Surrogate-model predictions

estimated HSE06 gives the 1NN complex of an interstitial Cu atom with F at an interstitial site in 4H-SiC a binding energy (positive if they attract) (between neutral defects) of 3.64 eV.

ML-predicted HSE06 predicts that substitutional gallium on the oxygen sublattice next to tellurium in place of one oxygen atom in wurtzite BeO (space group P63mc) (remark: shallow levels aren't counted) has a -1/-2 level below the conduction band minimum of 2.93 eV.

surrogate HSE06 gives a single Hf atom replacing Zn next to the V_O defect in wurtzite ZnO an energy released by the reaction Hf_Zn(+2) + v_O(0) → Hf_Zn–v_O(+2) of -0.36 eV.

ML-estimated HSE06 predicts that the Al_Mo-Cr_i complex in 2H-MoS2 has a binding energy of the 0 complex of 2.2 eV.

ML-estimated r2SCAN predicts that the interstitial C atom in the 0 charge state in Si3N4 (space group P63/m) (β-phase) has an activation energy for migration of 1.11 eV.

surrogate HSE06 gives C substituting for N paired with a C interstitial in wurtzite GaN (remark: shallow levels aren't counted) a +2/+1 charge-state transition energy above the VBM of 0.1 eV.

ML-estimated HSE06 predicts that S on O's site next to a vacancy of La in hexagonal La2O3 has an energy lowering upon pairing, S_O(+2) + v_La(-3) → S_O–v_La(-1) of 2.45 eV.

estimated HSE06 predicts that interstitial K next to interstitial Ni in diamond-cubic Ge has a reaction energy gain for K_i(+1) + Ni_i(0) → K_i–Ni_i(+1) of 0.08 eV.

estimated HSE06 gives C on interstitial sites [+4] in bixbyite In2O3 a long-range migration barrier of 1.79 eV.

estimated HSE06 predicts that an extra Fe atom between lattice sites and the P_Si substitutional defect on neighbouring sites in silicon (remark: shallow levels aren't counted) has a +1/0 level relative to the VBM of 1.12 eV.

estimated HSE06 gives an interstitial Mn atom and Cd substituting for Ga on neighbouring sites in cubic GaP (remark: shallow levels aren't counted) a transition level for 0/-1 relative to the VBM of 1.72 eV.

ML-estimated HSE06 gives a nearest-neighbor pair of substitutional beryllium on the zinc sublattice and an Al_Ga substitution in InGaZnO4 (space group P2/m) (an ordered alloy) (remark: shallow levels aren't counted) a ε(+1/0) − E_V of 0.31 eV.

ML-predicted HSE06 gives one Co atom in an interstitial position paired with one Li atom in an interstitial position at nearest-neighbour distance in zinc-blende GaAs (space group F-43m) a binding energy in the neutral charge state of -0.05 eV.

surrogate HSE06 predicts that the V_O-Na_i pair in alpha-quartz SiO2 (space group P3221) has a binding energy at E_F = the valence band's top of -1.63 eV.

ML-HSE06 gives a complex of the Br_Se substitutional defect and an extra Cl atom between lattice sites at nearest-neighbour separation in 2H-WSe2 a binding energy evaluated at the conduction band's bottom of 0.65 eV.

ML-HSE06 predicts that the first-neighbour pair formed by P occupying one Hf site and Ta occupying one Hf site in ferroelectric orthorhombic HfO2 has a binding energy of the pair in charge state -1 of 0.34 eV.

surrogate r2SCAN gives the +2 state of the interstitial Zn atom in C (diamond-cubic) a rate-limiting migration barrier of 1.31 eV.

estimated HSE06 gives Br_i with charge +1 in zinc-blende GaSb a hopping barrier for long-range diffusion of 1.14 eV.

ML-predicted HSE06 gives the 1NN complex of a single O vacancy with a single W atom replacing Si in orthorhombic Si2N2O (remark: shallow levels aren't counted) a transition level for +1/0 relative to the VBM of 3.07 eV.

surrogate HSE06 predicts that the 1NN complex of Y substituting for Ga with Ga at an interstitial site in monoclinic Ga2O3 (remark: shallow levels aren't counted) has a thermodynamic charge transition level (+3/+1) from the valence band of 3.61 eV.

estimated r2SCAN gives the S interstitial with charge 0 in orthorhombic YF3 an activation energy for migration of 0.55 eV.

ML-predicted HSE06 predicts that Al on Y's site next to Na on Y's site in bixbyite Y2O3 has a neutral-state association energy of 1.26 eV.

ML-predicted HSE06 gives a complex of a Se atom occupying a N site and a Co_i interstitial in bulk hexagonal BN a Fermi-level-dependent binding energy at the valence band's top of -1.89 eV.

ML-predicted HSE06 predicts that Be substituting for Zr and La occupying one Hf site on neighbouring sites in HfZrO4 (space group Pc) (an ordered alloy) (remark: shallow levels aren't counted) has a ε(0/-1) above the valence band maximum of 1.05 eV.